Surrogate-model predictions

At the ML-estimated DFT-HSE06 level, interstitial O next to Ga at the Hf position in monoclinic ordered Hf<sub>0.5</sub>Zr<sub>0.5</sub>O<sub>2</sub> [Pc, No. 7] (alloy in an ordered configuration) shows a pair binding energy (energy cost of separating the pair) for Ga<sub>Hf</sub><sup>0</sup> + O<sub>i</sub><sup>2+</sup> -> (Ga<sub>Hf</sub>-O<sub>i</sub>)<sup>2+</sup> of 0.95 eV.
According to ML-predicted DFT-HSE06, interstitial vanadium next to Mg at the B position in c-boron nitride has a pair binding energy (energy cost of separating the pair) for Mg<sub>B</sub><sup>-</sup> + vanadium<sub>i</sub><sup>2+</sup> -> (Mg<sub>B</sub>-vanadium<sub>i</sub>)<sup>+</sup> of 2.33 eV.
At the surrogate DFT-HSE06 level, Y at the Ge position next to Sn at the Ge position in hexagonal germanium dioxide shows a pair binding energy (energy cost of separating the pair) for Sn<sub>Ge</sub><sup>0</sup> + Y<sub>Ge</sub><sup>0</sup> -> (Sn<sub>Ge</sub>-Y<sub>Ge</sub>)<sup>0</sup> of 0.2 eV.
At the ML-predicted DFT-HSE06 level, interstitial Cu next to interstitial Cr in Si (silicon) shows a pair binding energy (energy cost of separating the pair) for Cr<sub>i</sub><sup>+</sup> + Cu<sub>i</sub><sup>+</sup> -> (Cr<sub>i</sub>-Cu<sub>i</sub>)<sup>2+</sup> of -0.09 eV.
At the ML-DFT-HSE06 level, Ca on W's site next to N on Se's site in 2H-WSe2 [P63/mmc] shows a pair binding energy (energy cost of separating the pair) for neutral pair from neutral constituents of 0.75 eV.
According to estimated DFT-HSE06, Au at the C position next to As at the Si position in 4H-silicon carbide has a pair binding energy (energy cost of separating the pair) for As<sub>Si</sub><sup>+</sup> + Au<sub>C</sub><sup>+</sup> -> (As<sub>Si</sub>-Au<sub>C</sub>)<sup>2+</sup> of 0.12 eV.
At the ML-predicted DFT-HSE06 level, interstitial vanadium next to Nb at the Hf position in monoclinic hafnium oxide shows a pair binding energy (energy cost of separating the pair) for Nb<sub>Hf</sub><sup>-</sup> + vanadium<sub>i</sub><sup>2-</sup> -> (Nb<sub>Hf</sub>-vanadium<sub>i</sub>)<sup>3-</sup> of 0.29 eV.
At the ML-predicted DFT-HSE06 level, Zr at the Si position next to Ge at the Si position in β-silicon nitride [P6<sub>3</sub>/m, No. 176] shows a pair binding energy (energy cost of separating the pair) for E<sub>F</sub> at midgap of -0.05 eV.